A fitted model's guesses for known or invented materials.

| crystal | theory | remark | electron barrier height [eV] |
|---|---|---|---|
| Pt(100) deposited on CaGeN₂(001) | ML-r²SCAN+rVV10 with HSE06 band edges | this method failed a lab check | 2.7 |
| MgPd(111) deposited on CaS(100) | ML-r²SCAN+rVV10 with HSE06 band edges | this method failed a lab check | 0.9 |
| PtGe(001) deposited on V₂Se₉(110) | ML-r²SCAN+rVV10 with HSE06 band edges | this method failed a lab check | 0.8 |
| Co₂MnSi(110) deposited on Sb₂Se₃(101) | ML-r²SCAN+rVV10 with HSE06 band edges | this method failed a lab check | 0.6 |
| Pm-3m NdCd(100) on P4mm BaTiO3(100) | ML-r²SCAN+rVV10 with HSE06 band edges | this method failed a lab check; 4f levels left out | 0.0 |
| In(110) deposited on hexagonal MoTe₂(0001) | ML-r²SCAN+rVV10 with HSE06 band edges | this method failed a lab check | 0.3 |
| β-MoTe₂(001) deposited on Ba₂ZnN₂(110), fit 4 | ML-r²SCAN+rVV10 with HSE06 band edges | this method failed a lab check | 0.7 |
| P63/mmc Re(10-10) on P213 RuGe(100) | ML-r²SCAN+rVV10 with HSE06 band edges | this method failed a lab check | 0.4 |
| PtSe₂(0001) deposited on BaWO₄(101) | ML-r²SCAN+rVV10 with HSE06 band edges | this method failed a lab check | 4.2 |
| Cu(100) deposited on Cu₃VS₄(100) | ML-r²SCAN+rVV10 with HSE06 band edges | this method failed a lab check | 0.5 |
| FePt(100) deposited on SiGe(110) | ML-r²SCAN+rVV10 with HSE06 band edges | this method failed a lab check | 0.8 |
| Hf(0001) deposited on Ca₃AsN(001), fit 2 | ML-r²SCAN+rVV10 with HSE06 band edges | this method failed a lab check | 0.9 |
| TiIr₃(100) deposited on KZnF₃(100) | ML-r²SCAN+rVV10 with HSE06 band edges | this method failed a lab check | 2.0 |
| Zr(101̄0) deposited on CaTe(100) | ML-r²SCAN+rVV10 with HSE06 band edges | this method failed a lab check | 0.3 |
| LaMg₂(111) deposited on rhombohedral MoS₂(0001) | ML-r²SCAN+rVV10 with HSE06 band edges | this method failed a lab check | 0.5 |
| Ag(100) deposited on Y₂Si₂O₇(110) | ML-r²SCAN+rVV10 with HSE06 band edges | this method failed a lab check | 2.5 |